Surrogate-model predictions for known or invented materials (not simulated directly)

Task: estimate the ML-r²SCAN+rVV10 with HSE06 band edges result for a film of NiAl(110) on AlP(110) (remark: this method failed a lab check).
Answer: n-SBH 0.5 eV

Q: What does ML-r²SCAN+rVV10 with HSE06 band edges give for a film of MoC(10-10) on RuAl2(001) (remark: this method failed a lab check)?
A: The n-SBH is 0.7 eV.

Task: estimate the ML-r²SCAN+rVV10 with HSE06 band edges result for a film of ThTe(100) on Sr3GeO(100) (remark: this method failed a lab check).
Answer: n-SBH 0.6 eV

Q: What does ML-r²SCAN+rVV10 with HSE06 band edges give for P6/mmm ThNi2(10-11) on F-43m LiZnP(110) (remark: this method failed a lab check)?
A: The n-SBH is 0.8 eV.

Q: What does ML-r²SCAN+rVV10 with HSE06 band edges give for a film of SrPd5(10-10) on cubic GeTe(100) (remark: this method failed a lab check)?
A: The n-SBH is 0.4 eV.

Task: estimate the ML-r²SCAN+rVV10 with HSE06 band edges result for a film of Zn(0001) on InN(10-10) (remark: this method failed a lab check).
Answer: n-SBH -0.7 eV

Q: What does ML-r²SCAN+rVV10 with HSE06 band edges give for a film of Cu(110) on AgInS2(110) (remark: this method failed a lab check)?
A: The n-SBH is 0.1 eV.

Q: What does ML-r²SCAN+rVV10 with HSE06 band edges give for a film of V2GaC(0001) on La2Si2O7(011) (remark: this method failed a lab check)?
A: The n-SBH is 2.6 eV.